monoclinic Li2GeO3 (20-1) surface (C2/m), from the bulk band edges
functional: ML-r2SCAN
ionization potential: 6.44 eV

monoclinic LiAgCdSnSe2S2 (C2), Va_S center, in the growth limit that most favours this defect
functional: ML-r2SCAN with HSE06 band edges
remark: further charges may be stable
formation energy with Fermi level in mid gap: 1.50 eV

ruthenium disulfide (100) (Pa-3) with a carbon (0001) (P63/mmc) overlayer
functional: ML-r2SCAN+rVV10
remark: this method failed a lab check
work of separation: 0.41 J/m²

Cu2CdBaTe2S2 (Fmm2), neutral S vacancy, S-rich
functional: ML-r2SCAN
formation energy: 1.51 eV

monoclinic Sm3SbO3 (C2/m), Va_O^0 center, O-rich
functional: ML-r2SCAN
formation energy: 6.39 eV

Ti3CBa2 (Immm), (010) surface
functional: ML-r2SCAN
adsorption energy of S by r2SCAN: -3.39 eV

amorphous Hf60Y40 oxynitride with 25% N
functional: ML-r2SCAN
remark: a learned potential made the glass
static dielectric constant: 21.2

Fm-3m Xe(111) on Fm-3m ThGe(100)
functional: ML-r2SCAN+rVV10
remark: this method failed a lab check
work of separation: 0.21 J/m²